Surrogate-model predictions

ML-predicted r²SCAN+rVV10 predicts that tetragonal NbGa3(001) covered by hexagonal AuSn(0001) has an interface separation energy of 2.28 J/m2. ML-predicted r²SCAN+rVV10 predicts that the Ti(0001)/YF3(111) interface (remark: this method failed a lab check: a work of adhesion's change between two substrates) has a work of interfacial separation per unit area of 1.34 J/m2. ML-predicted r²SCAN+rVV10 gives trigonal Zr5Te6(11-20) covered by hexagonal Sr(0001) an interface separation energy of 1.44 J/m2. ML-predicted r²SCAN+rVV10 predicts that monoclinic Nb6C5(11-1) covered by orthorhombic Ti3B4(001) has an interface separation energy of 3.76 J/m2. ML-predicted r²SCAN+rVV10 gives the La(001)/MgF2(101) interface (remark: this method failed a lab check: a work of adhesion's change between two substrates) a work of interfacial separation per unit area of 0.71 J/m2. ML-predicted r²SCAN+rVV10 predicts that rhombohedral CuAlO2(01-12) covered by cubic BaZrO3(110) has an interface separation energy of 1.5 J/m2. ML-predicted r²SCAN+rVV10 predicts that cubic SiC2N4(110) covered by cubic ScPt(110) (remark: this method failed a lab check: work of separation) has an interface separation energy of 0.96 J/m2. ML-predicted r²SCAN+rVV10 gives tetragonal NbP(103) covered by cubic Rh(110) an interface separation energy of 4.24 J/m2. ML-predicted r²SCAN+rVV10 gives cubic Th(100) covered by cubic PdCu3(110) an interface separation energy of 3.78 J/m2. ML-predicted r²SCAN+rVV10 predicts that orthorhombic Mg2SiO4(100) covered by hexagonal Pt2Ge(11-21) (remark: this method failed a lab check: work of separation) has an interface separation energy of 1.14 J/m2. ML-predicted r²SCAN+rVV10 predicts that hexagonal Hf(0001) covered by orthorhombic Ir2Si(100) has an interface separation energy of 5.87 J/m2. ML-predicted r²SCAN+rVV10 gives orthorhombic TiSi(110) covered by tetragonal Ti3Ge(110) an interface separation energy of 3.1 J/m2. ML-predicted r²SCAN+rVV10 gives hexagonal Re(0001) covered by cubic PaN(100) an interface separation energy of 3.5 J/m2. ML-predicted r²SCAN+rVV10 predicts that hexagonal SrCuAs(10-10) covered by cubic MgS(100) has an interface separation energy of 0.66 J/m2. ML-predicted r²SCAN+rVV10 predicts that Pm-3m FeRh(100) on Fm-3m YH2(110) has an interface separation energy of 2.21 J/m2. ML-predicted r²SCAN+rVV10 predicts that orthorhombic TaVO5(101) covered by rhombohedral Sb2Te2Se(0001) has an interface separation energy of 0.22 J/m2. ML-predicted r²SCAN+rVV10 gives P-6m2 TaN(10-11) on Fm-3m Rh2P(110) an interface separation energy of 4.04 J/m2. ML-predicted r²SCAN+rVV10 predicts that the W(110)/SnO(001) interface (remark: this method failed a lab check: a work of adhesion's change between two substrates) has a work of interfacial separation per unit area of 1.71 J/m2. ML-predicted r²SCAN+rVV10 predicts that cubic Cu(100) covered by cubic FeNi3(110) has an interface separation energy of 4.01 J/m2. ML-predicted r²SCAN+rVV10 gives tetragonal MgF2(110) covered by orthorhombic Nb2C(100) (remark: this method failed a lab check: work of separation) an interface separation energy of 0.98 J/m2. ML-predicted r²SCAN+rVV10 predicts that the Zn(0001)/VB(111) interface (remark: this method has passed no lab check, and failed one on pairs that react) has a work of interfacial separation per unit area of 2.5 J/m2. ML-predicted r²SCAN+rVV10 gives cubic Al(100) covered by cubic ZrW2(110) an interface separation energy of 4.33 J/m2. ML-predicted r²SCAN+rVV10 gives P-3m1 Sm2O2S(0001) on P63/mmc InSe(0001) an interface separation energy of 0.41 J/m2. ML-predicted r²SCAN+rVV10 predicts that Cmcm NiB(111) on R-3m Sb(0001) has an interface separation energy of 1.04 J/m2.